# Values estimated by a neural network for known or invented materials

Calculations on Y2SiO5(10-1) contacted by PdCu3(110), coincidence cell 2 with ML-r2SCAN+rVV10 with HSE06 band edges (remark: this method failed a lab check) yield an electron Schottky barrier of 2.55 eV. Calculations on AlF3(01-12) contacted by Ti(0001) with ML-r2SCAN+rVV10 with HSE06 band edges (remark: this method failed a lab check) yield an electron Schottky barrier of 3.10 eV. Calculations on hexagonal BN(0001) contacted by PrMg2(110) with ML-r2SCAN+rVV10 with HSE06 band edges (remark: this method failed a lab check; 4f levels left out) yield an electron Schottky barrier of 1.48 eV. With ML-r2SCAN+rVV10 with HSE06 band edges, we obtain for Fm-3m LaBi(100) on I-42d AgInTe2(110), fit 2 (remark: this method failed a lab check) an electron Schottky barrier of 0.12 eV. Calculations on P63/mmc Tb(0001) on Pnma BaCu2Se2(100) with ML-r2SCAN+rVV10 with HSE06 band edges (remark: this method failed a lab check; 4f levels left out) yield an electron Schottky barrier of 0.57 eV. Calculations on Pm-3n V3Ge(100) on R3m InGaZnO4(11-20) with ML-r2SCAN+rVV10 with HSE06 band edges (remark: this method failed a lab check) yield an electron Schottky barrier of -0.05 eV. With ML-r2SCAN+rVV10 with HSE06 band edges, we obtain for LaAsTe(001) contacted by Cu(100) (remark: this method failed a lab check) an electron Schottky barrier of 0.01 eV. With ML-r2SCAN+rVV10 with HSE06 band edges, we obtain for SrTiO3(100) contacted by Sr(10-10) (remark: this method failed a lab check) an electron Schottky barrier of 0.05 eV. With ML-r2SCAN+rVV10 with HSE06 band edges, we obtain for InSb(100) contacted by W2C(010) (remark: this method failed a lab check) an electron Schottky barrier of -0.04 eV. With ML-r2SCAN+rVV10 with HSE06 band edges, we obtain for Ge4As2Te7(0001) contacted by Mg(10-11) (remark: this method failed a lab check) an electron Schottky barrier of -0.04 eV. With ML-r2SCAN+rVV10 with HSE06 band edges, we obtain for RbDyO2(0001) contacted by CoAl(110) (remark: this method failed a lab check; 4f levels left out) an electron Schottky barrier of 4.35 eV. With ML-r2SCAN+rVV10 with HSE06 band edges, we obtain for PbZrO3(100) contacted by hexagonal C(0001) (remark: this method failed a lab check) an electron Schottky barrier of 2.52 eV. With ML-r2SCAN+rVV10 with HSE06 band edges, we obtain for Pm-3m RuAl(110) on P42/mnm GeO2(100) (remark: this method failed a lab check) an electron Schottky barrier of 0.19 eV. With ML-r2SCAN+rVV10 with HSE06 band edges, we obtain for CdCl2(0001) contacted by CuAl(11-2) (remark: this method failed a lab check) an electron Schottky barrier of 0.24 eV. Calculations on Fm-3m InTe(110) on F-43m BN(110) with ML-r2SCAN+rVV10 with HSE06 band edges (remark: this method failed a lab check) yield an electron Schottky barrier of 2.56 eV. With ML-r2SCAN+rVV10 with HSE06 band edges, we obtain for Ge(111) contacted by ZrB2(10-11), coincidence cell 3 (remark: this method failed a lab check) an electron Schottky barrier of 0.64 eV.